Learned estimates of DFT results (not first-principles results):

formula & symmetry & theory & CBM effective mass [m_e] \\
\hline
Zn$_{2}$HgRb$_{2}$Se$_{4}$ & No. 12 & ML-r²SCAN+rVV10 & 0.271 \\
P$_{10}$H$_{9}$C$_{5}$ClO & No. 4 & ML-r²SCAN+rVV10 & 3.8 \\
W$_{2}$GaNaO$_{8}$ & No. 8 & ML-r2SCAN meta-GGA & 3.2 \\
K4BiCuO6 & C2 & ML-r2SCAN meta-GGA & 8.7 \\
La$_{2}$TeO$_{5}$ & No. 87 & ML-r²SCAN+rVV10 & 1.25 \\
NpTlI$_{6}$ & No. 148 & ML-r²SCAN+rVV10 & 3.6 \\
OsPbTl$_{2}$O$_{6}$ & No. 148 & ML-r2SCAN meta-GGA & 0.67 \\
AgNa$_{2}$SbCl$_{6}$ & No. 146 & ML-r²SCAN+rVV10 & 1.17 \\
Mn$_{6}$HfCa$_{6}$O$_{20}$ & No. 5 & ML-r²SCAN+U & 1.27 \\
AlAs$_{12}$H$_{12}$ & No. 9 & ML-r²SCAN+rVV10 & 1.33 \\
UBa$_{2}$RbSe$_{5}$ & No. 71 & ML-r²SCAN+rVV10 & 4.0 \\
Sn$_{2}$Ga$_{4}$In$_{4}$Te$_{7}$Se$_{7}$ & No. 2 & ML-r²SCAN+rVV10 & 0.49 \\